{"formula": "In0.25Ga0.75As0.1875P0.8125/Zn0.4375Cd0.1875Mg0.375S0.375Se0.625 on Zn0.0625Cd0.5625Mg0.375Se(001)", "xc": "ML-HSE06 + spin-orbit coupling", "remark": "this method failed a lab check", "VBO (first layer − the second layer) [eV]": 1.07}
{"formula": "In₀.₄₃₇₅Al₀.₅₆₂₅Sb/InAs heterojunction, coherently strained to (001)-oriented In₀.₄₃₇₅Ga₀.₅₆₂₅Sb", "xc": "ML-HSE06 + spin-orbit coupling", "remark": "this method failed a lab check", "VBO (first layer − the second layer) [eV]": 0.18}
{"formula": "Al₀.₄₃₇₅Ga₀.₅₆₂₅As/Al₀.₂₅Ga₀.₇₅As heterojunction, coherently strained to (110)-oriented Al₀.₃₇₅Ga₀.₆₂₅As", "xc": "ML-HSE06 + spin-orbit coupling", "remark": "this method failed a lab check", "VBO (first layer − the second layer) [eV]": -0.11}
{"formula": "GaAs₀.₃₁₂₅Sb₀.₆₈₇₅/In₀.₆₂₅Ga₀.₃₇₅As₀.₁₂₅P₀.₈₇₅ heterojunction, coherently strained to (110)-oriented InAs", "xc": "ML-HSE06 + spin-orbit coupling", "remark": "this method failed a lab check", "VBO (first layer − the second layer) [eV]": 0.60}
{"formula": "In₀.₁₈₇₅Al₀.₈₁₂₅N/In₀.₁₂₅Al₀.₄₃₇₅Ga₀.₄₃₇₅N heterojunction, coherently strained to (0001)-oriented GaN", "xc": "ML-HSE06 + spin-orbit coupling", "remark": "this method failed a lab check", "VBO (first layer − the second layer) [eV]": -0.17}
{"formula": "Ge/Hg₀.₃₇₅Zn₀.₄₃₇₅Cd₀.₁₈₇₅S heterojunction, coherently strained to (001)-oriented Si₀.₅₃₁₂₅Ge₀.₄₆₈₇₅", "xc": "ML-HSE06 + spin-orbit coupling", "remark": "this method failed a lab check", "VBO (first layer − the second layer) [eV]": 1.56}
{"formula": "GaAs0.5Sb0.5/Al0.875Ga0.125Sb on In0.5Ga0.5As(110)", "xc": "ML-HSE06 + spin-orbit coupling", "remark": "this method failed a lab check", "VBO (first layer − the second layer) [eV]": -0.16}
{"formula": "GaAs/Al₀.₁₂₅Ga₀.₈₇₅As₀.₇₅Sb₀.₂₅ heterojunction, coherently strained to (001)-oriented GaAs", "xc": "ML-HSE06 + spin-orbit coupling", "remark": "this method failed a lab check", "VBO (first layer − the second layer) [eV]": -0.32}
{"formula": "CdTe/Zn0.5Mg0.5Te on CdTe(110)", "xc": "ML-HSE06 + spin-orbit coupling", "remark": "this method failed a lab check", "VBO (first layer − the second layer) [eV]": 0.23}
{"formula": "Hg₀.₁₈₇₅Zn₀.₃₁₂₅Mg₀.₅S/In₀.₅₆₂₅Al₀.₄₃₇₅P heterojunction, coherently strained to (110)-oriented GaAs", "xc": "ML-HSE06 + spin-orbit coupling", "remark": "this method failed a lab check", "VBO (first layer − the second layer) [eV]": -1.11}
{"formula": "Si₀.₃₇₅Ge₀.₅₉₃₇₅Sn₀.₀₃₁₂₅/Si heterojunction, coherently strained to (001)-oriented Si", "xc": "ML-HSE06 + spin-orbit coupling", "remark": "this method failed a lab check", "VBO (first layer − the second layer) [eV]": 0.74}
{"formula": "Al0.875Ga0.125As0.9375P0.0625/In0.0625Al0.9375As0.9375Sb0.0625 on GaAs0.7P0.3(110)", "xc": "ML-HSE06 + spin-orbit coupling", "remark": "this method failed a lab check", "VBO (first layer − the second layer) [eV]": -0.22}
{"formula": "In₀.₃₇₅Ga₀.₆₂₅As₀.₇₅P₀.₂₅/In₀.₅₆₂₅Ga₀.₄₃₇₅P heterojunction, coherently strained to (001)-oriented Al₀.₈₇₅Ga₀.₁₂₅As₀.₄₃₇₅Sb₀.₅₆₂₅", "xc": "ML-HSE06 + spin-orbit coupling", "remark": "this method failed a lab check", "VBO (first layer − the second layer) [eV]": 0.26}
{"formula": "MgSe/GaAs₀.₃₇₅Sb₀.₆₂₅ heterojunction, coherently strained to (001)-oriented InP", "xc": "ML-HSE06 + spin-orbit coupling", "remark": "this method failed a lab check", "VBO (first layer − the second layer) [eV]": -2.29}
{"formula": "GaP₀.₆₈₇₅Sb₀.₃₁₂₅/GaAs₀.₆₂₅P₀.₃₇₅ heterojunction, coherently strained to (001)-oriented GaAs", "xc": "ML-HSE06 + spin-orbit coupling", "remark": "this method failed a lab check", "VBO (first layer − the second layer) [eV]": 0.28}
{"formula": "In0.0625Ga0.9375As/AlAs0.75P0.25 on Ge(001)", "xc": "ML-HSE06 + spin-orbit coupling", "remark": "this method failed a lab check", "VBO (first layer − the second layer) [eV]": 0.67}
{"formula": "In0.25Ga0.75P/Al0.5625Ga0.4375As0.6875P0.3125 on InP(110)", "xc": "ML-HSE06 + spin-orbit coupling", "remark": "this method failed a lab check", "VBO (first layer − the second layer) [eV]": 0.02}
{"formula": "Al₀.₅₆₂₅Ga₀.₄₃₇₅Sb/In₀.₆₂₅Ga₀.₃₇₅As heterojunction, coherently strained to (001)-oriented GaP", "xc": "ML-HSE06 + spin-orbit coupling", "remark": "this method failed a lab check", "VBO (first layer − the second layer) [eV]": 0.71}
{"formula": "Si/ZnS0.4375Se0.5625 on Al0.125Ga0.875As(001)", "xc": "ML-HSE06 + spin-orbit coupling", "remark": "this method failed a lab check", "VBO (first layer − the second layer) [eV]": 0.94}
{"formula": "In₀.₈₁₂₅Ga₀.₁₈₇₅As/Al₀.₃₇₅Ga₀.₆₂₅Sb heterojunction, coherently strained to (110)-oriented In₀.₃₇₅Ga₀.₆₂₅As", "xc": "ML-HSE06 + spin-orbit coupling", "remark": "this method failed a lab check", "VBO (first layer − the second layer) [eV]": -0.64}
{"formula": "CdS₀.₆₂₅Se₀.₃₇₅/InP heterojunction, coherently strained to (001)-oriented InP", "xc": "ML-HSE06 + spin-orbit coupling", "remark": "this method failed a lab check", "VBO (first layer − the second layer) [eV]": -0.59}
{"formula": "Mg0.25Zn0.75O/GaN on ZnO(0001)", "xc": "ML-HSE06 + spin-orbit coupling", "remark": "this method failed a lab check", "VBO (first layer − the second layer) [eV]": -0.19}
{"formula": "AlAs₀.₅₆₂₅P₀.₄₃₇₅/Hg₀.₁₈₇₅Zn₀.₈₁₂₅S₀.₅Se₀.₅ heterojunction, coherently strained to (001)-oriented GaAs", "xc": "ML-HSE06 + spin-orbit coupling", "remark": "this method failed a lab check", "VBO (first layer − the second layer) [eV]": 0.36}
{"formula": "Zn₀.₂₅Cd₀.₇₅Te/Hg₀.₃₇₅Cd₀.₃₁₂₅Mg₀.₃₁₂₅Te heterojunction, coherently strained to (001)-oriented Hg₀.₂₅Cd₀.₇₅Te", "xc": "ML-HSE06 + spin-orbit coupling", "remark": "this method failed a lab check", "VBO (first layer − the second layer) [eV]": 0.03}
{"formula": "MgS/In₀.₀₆₂₅Ga₀.₉₃₇₅As heterojunction, coherently strained to (001)-oriented ZnSe", "xc": "ML-HSE06 + spin-orbit coupling", "remark": "this method failed a lab check", "VBO (first layer − the second layer) [eV]": -2.42}
{"formula": "In0.3125Ga0.6875As0.125Sb0.875/In0.5625Al0.4375As on InP(001)", "xc": "ML-HSE06 + spin-orbit coupling", "remark": "this method failed a lab check", "VBO (first layer − the second layer) [eV]": 1.12}
{"formula": "Al₀.₁₈₇₅Ga₀.₈₁₂₅As/MgS heterojunction, coherently strained to (001)-oriented InP", "xc": "ML-HSE06 + spin-orbit coupling", "remark": "this method failed a lab check", "VBO (first layer − the second layer) [eV]": 2.36}
{"formula": "Hg₀.₆₂₅Zn₀.₃₇₅S₀.₈₁₂₅Te₀.₁₈₇₅/Zn₀.₈₁₂₅Cd₀.₁₈₇₅Se heterojunction, coherently strained to (110)-oriented Ge", "xc": "ML-HSE06 + spin-orbit coupling", "remark": "this method failed a lab check", "VBO (first layer − the second layer) [eV]": 0.32}
{"formula": "In0.25Ga0.75As/AlAs0.3125Sb0.6875 on In0.125Al0.875Sb(110)", "xc": "ML-HSE06 + spin-orbit coupling", "remark": "this method failed a lab check", "VBO (first layer − the second layer) [eV]": 0.17}
{"formula": "AlAs₀.₆₈₇₅P₀.₃₁₂₅/AlAs heterojunction, coherently strained to (110)-oriented AlSb", "xc": "ML-HSE06 + spin-orbit coupling", "remark": "this method failed a lab check", "VBO (first layer − the second layer) [eV]": -0.03}
{"formula": "Al₀.₃₁₂₅Ga₀.₆₈₇₅As/Si₀.₈₇₅Ge₀.₁₂₅ heterojunction, coherently strained to (110)-oriented As", "xc": "ML-HSE06 + spin-orbit coupling", "remark": "this method failed a lab check", "VBO (first layer − the second layer) [eV]": -0.17}
{"formula": "CdTe/Zn₀.₈₁₂₅Cd₀.₁₈₇₅Te heterojunction, coherently strained to (001)-oriented CdTe", "xc": "ML-HSE06 + spin-orbit coupling", "remark": "this method failed a lab check", "VBO (first layer − the second layer) [eV]": -0.18}